Q: What does ML-r2SCAN meta-GGA give for the (110) surface of Ho2Ir3Ga9 [Cmcm]?
A: The electron work function is 4.26 eV.